Estimates, from a fitted model

For each compound: ML-estimated elastic stiffness c_13 [GPa]; ML-estimated Debye temperature [K]; ML-estimated shear modulus [GPa]; ML-estimated thermal conductivity [W/(m K)]
VTbS4 = 38.6, 270, 23.3, 2.22
Co2CF2 = 64, 380, 38.7, 4.63
Al0.5Sc0.5N = 122, 770, 109, 14.5
Cd6Sr = 29.1, 210, 24.6, 29.2
Ga0.6In1.4O3 = 131, 460, 72, 10.0
Zr2Hf = 68, 250, 41.4, 21.0
Ta5Se3 = 29.5, 250, 46.1, 9.1
Pb3NiCs13I21 = 6.2, 99, 5.2, 0.322
VSr2Cl2F7 = 26.8, 290, 19.6, 1.24
YCo2CSe2 = 57, 320, 49.9, 2.92
MgBrF = 18.2, 310, 23.9, 3.77
Ag18Te5O22 = 68, 230, 23.5, 1.17
Mo3ZnCoO8 = 119, 450, 64, 4.30
Sr(AsF6)2 = 12.7, 220, 10.2, 1.38
tetragonal Ba0.95Ca0.05BrF (P4/nmm) = 33.5, 220, 19.4, 1.33
TaCl3O (P42/mnm) = 10.8, 180, 12.0, 1.09
Sb3Mo5 = 102, 330, 73, 14.2
YTa6Te5 = 31.0, 190, 31.0, 2.45
Hg2NiCsBr5 = 11.0, 110, 6.9, 0.361
Mn0.98Zn0.0008Mg0.0092Ca0.01CO3 = 76, 530, 47.8, 3.95
Sn3Er4O12 = 119, 460, 89, 2.51
SmHgCu = 73, 200, 26.3, 11.7
Ni2YB2O = 121, 520, 92, 19.9
RuCr2Sr2Se7 = 28.8, 210, 21.5, 1.02